ML-r2SCAN+rVV10 gives S and Mg on each other's sites in monoclinic K$_2$MgS$_6$Sn$_2$ (space group C2/m, No. 12) (charge: 0) an energy cost of swapping two nearby atoms of 4.07 eV. ML-r2SCAN gives Pd and Hf on each other's sites in orthorhombic HfPPd (space group Pnma, No. 62) (charge: 0) an energy cost of swapping two nearby atoms of 2.07 eV. ML-r2SCAN predicts that Zn and Se on each other's sites in orthorhombic AlAsSe$_2$Zn$_2$ (space group C222, No. 21) (charge: 0) has an energy cost of swapping two nearby atoms of 4.77 eV. ML-r2SCAN predicts that Al and Ir on each other's sites in trigonal Al$_9$BaIr$_2$ (space group P3, No. 143) (charge: 0) has an energy cost of swapping two nearby atoms of 2.19 eV. ML-r2SCAN predicts that Hf and Co on each other's sites in Hf6CoSi2 (space group P-62m) (charge: 0) has an energy cost of swapping two nearby atoms of 2.83 eV. ML-r2SCAN gives Sb and V on each other's sites in Ag2VO2(SbO4) (space group P-1) (charge: 0) an energy cost of swapping two nearby atoms of 1.41 eV. ML-r2SCAN gives Ga and Pt on each other's sites in monoclinic Ga$_4$Pt$_2$Y$_5$ (space group Pm, No. 6) (charge: 0) an energy cost of swapping two nearby atoms of 0.47 eV. ML-r2SCAN predicts that Pd and Sn on each other's sites in tetragonal CaPd$_9$Sn$_2$ (space group P4/mmm, No. 123) (charge: 0) has an energy cost of swapping two nearby atoms of 0.70 eV. ML-r2SCAN predicts that Pt and In on each other's sites in monoclinic In$_2$La$_8$Pt (space group C2/m, No. 12) (charge: 0) has an energy cost of swapping two nearby atoms of 0.47 eV. ML-r2SCAN gives B and W on each other's sites in hexagonal B$_6$V$_2$W (space group P6/mmm, No. 191) (charge: 0) an energy cost of swapping two nearby atoms of 5.30 eV. ML-r2SCAN predicts that Zn and Ti on each other's sites in cubic Ti$_3$Zn (space group Pm$\bar{3}$n, No. 223) (charge: 0) has an energy cost of swapping two nearby atoms of 1.08 eV. ML-r2SCAN gives Ca and Sb on each other's sites in cubic CaOs$_4$Sb$_{12}$ (space group Im$\bar{3}$, No. 204) (charge: 0) an energy cost of swapping two nearby atoms of 2.56 eV. ML-r2SCAN+rVV10 gives Mg and Y on each other's sites in spinel MgTe$_4$Y$_2$ (charge: 0) an energy cost of swapping two nearby atoms of 1.02 eV. ML-r2SCAN gives Ca and Zn on each other's sites in monoclinic CaO$_8$Zn$_7$ (space group Cm, No. 8) (charge: 0) an energy cost of swapping two nearby atoms of -0.06 eV. ML-r2SCAN predicts that Fe and Gd on each other's sites in GdFe3O6 (space group P21/c) (charge: 0) has an energy cost of swapping two nearby atoms of 2.25 eV. ML-r2SCAN gives S and Li on each other's sites in monoclinic H$_3$LiS$_2$ (space group C2/m, No. 12) (charge: 0) an energy cost of swapping two nearby atoms of 2.81 eV.